Estimates, from a fitted model

For each compound: ML-estimated temperature of fusion [K]; ML-estimated thermal conductivity [W/(m K)]
Cs3Rb3TbCo3F15: 1039 1.08
TeRh3: 1599 14.0
AlInGaAs3: 1294 4.86
zinc hydride (ZnH2): 417 5.01
C0.74H0.3O0.14Zr0.7: 2306 16.9
Mn23B6: 1515 8.1
Cu2Rh3: 1533 58
YB2F9: 591 3.47
SrAl5Ni2: 1420 35.0
TaSe: 2031 11.0
HfTi2: 1864 17.8
rhenium tetrabromide (ReBr4): 582 1.33
RbPbCl3: 728 0.474
NbH6SN3 (Pbca, no. 61): 621 2.44
Eu2BaO4: 2216 2.71
Lu3N2 (P-3m1, no. 164): 2509 25.0
EuPt: 1849 14.3
Ba3MoO6: 1904 1.27
CaHg2Na3: 628 34.3
Ti1.007Te0.2S1.8: 1420 2.41
K0.33Cs0.67Cl: 888 0.89
Cmc21 IF3: 351 1.10
EuZn2: 966 15.9
CsFe2Se2Cl15: 471 0.94
LiErCd4Ge3: 971 1.48
SrAs: 1628 2.12
YNd: 1357 11.7
MgCu: 1020 195
AgFe: 1327 52
CsCoBr3: 807 0.76
CrAu: 1676 41.8
Na7Sn2: 827 1.07